Machine-learning estimates (not first-principles results).

[ML-DD-RSH-CAM] ZrBaN2 (Pna2_1), K at the Ba position (remark: further charges may be stable): charge-state transition level (0/−) referenced to the VBM = 0.61 eV